# Values estimated by a neural network for materials that may not exist (not simulated directly)

crystal	space group	theory	remark	result
NiTi8O18	C2/m	ML-r2SCAN	-	formation enthalpy -3.0 eV per atom
crystalline Fe3W on amorphous HfO2 with 2 O/nm² between them	-	ML-r2SCAN	a learned potential made the glass; this method failed a lab check	EWF 4.3 eV